Machine-learning estimates, not calculations

orthorhombic HfTe₅(010) covered by bcc Ta(110) / ML-estimated r2SCAN+rVV10 / work of separation (WoS): 1.8 J/m²
α-V₂C(110) covered by orthorhombic Ti₆Ge₅(110) / ML-estimated r2SCAN+rVV10 / work of separation (WoS): 4.4 J/m²
tetragonal NbAs(001) covered by C15 YNi₂(110) / ML-estimated r2SCAN+rVV10 / work of separation (WoS): 4.3 J/m²
Fd-3m LaRu2(110) on Pnma SrRuO3(100) / ML-estimated r2SCAN+rVV10 / work of separation (WoS): 3.6 J/m²
rhombohedral Ca₂PI(101̄4) covered by orthorhombic MoP₂(021) / ML-estimated r2SCAN+rVV10 (remark: this method failed a lab check: work of separation) / work of separation (WoS): 0.8 J/m²
cubic GeTe(100) covered by tetragonal Sr₂ZnN₂(001) / ML-estimated r2SCAN+rVV10 / work of separation (WoS): 0.6 J/m²
cubic YMg(111) covered by monoclinic TaTe₂(201̄) / ML-estimated r2SCAN+rVV10 / work of separation (WoS): 1.7 J/m²
orthorhombic PtGe₂(110) covered by hexagonal NbB₂(101̄1) / ML-estimated r2SCAN+rVV10 / work of separation (WoS): 1.6 J/m²
rock-salt LiF(100) covered by cubic ScPtSb(100) / ML-estimated r2SCAN+rVV10 / work of separation (WoS): 0.3 J/m²
tetragonal Si₃Ge(210) [diamond structure (310)] covered by tetragonal KInTe₂(110) / ML-estimated r2SCAN+rVV10 / work of separation (WoS): 1.2 J/m²
trigonal SrZn₂P₂(0001) covered by cubic ZrO₂(110) / ML-estimated r2SCAN+rVV10 / work of separation (WoS): 1.2 J/m²
orthorhombic In₄Se₃(010) covered by cubic ScPt₃(100) / ML-estimated r2SCAN+rVV10 (remark: this method failed a lab check: work of separation) / work of separation (WoS): 1.4 J/m²
hexagonal CdS(101̄0) covered by tetragonal Sr₂Nb₅O₉(001) / ML-estimated r2SCAN+rVV10 (remark: this method failed a lab check: work of separation) / work of separation (WoS): 1 J/m²
Im-3m Ta(100) on P21/c GeS2(001) / ML-estimated r2SCAN+rVV10 (remark: this method failed a lab check: work of separation) / work of separation (WoS): 3.8 J/m²
rhombohedral Al₂O₃(0001) covered by β-BaCu₄S₃(011) / ML-estimated r2SCAN+rVV10 / work of separation (WoS): 0.9 J/m²
cubic Ca(111) covered by hexagonal Zr₅Al₃C(101̄1) / ML-estimated r2SCAN+rVV10 / work of separation (WoS): 1.8 J/m²
hexagonal Pt₂B(0001) covered by L12 Ni₃Si(100) / ML-estimated r2SCAN+rVV10 / work of separation (WoS): 4.6 J/m²
rhombohedral Ni₃S₂(011̄2) covered by hexagonal Zr₅Si₃(101̄0) / ML-estimated r2SCAN+rVV10 / work of separation (WoS): 4.1 J/m²
P4/nmm TmOI(001) on P-3m1 Cs2PtC2(10-10) / ML-estimated r2SCAN+rVV10 / work of separation (WoS): 0.3 J/m²
Pm-3m NbRh3(111) on P-3m1 TiSe2(0001) / ML-estimated r2SCAN+rVV10 / work of separation (WoS): 1.8 J/m²
orthorhombic RbO(011) covered by tetragonal Th₂N₂Te(103) / ML-estimated r2SCAN+rVV10 / work of separation (WoS): 0.5 J/m²
double perovskite Ca₃WO₆(101̄) covered by cubic Co₂MnGa(110) / ML-estimated r2SCAN+rVV10 (remark: this method failed a lab check: work of separation) / work of separation (WoS): 1.8 J/m²
cubic MgPd(110) covered by cubic TaN(100) / ML-estimated r2SCAN+rVV10 / work of separation (WoS): 2 J/m²
Fm-3m Ca(110) on Cmcm Sr3Sn2O7(100) / ML-estimated r2SCAN+rVV10 (remark: this method failed a lab check: work of separation) / work of separation (WoS): 1.1 J/m²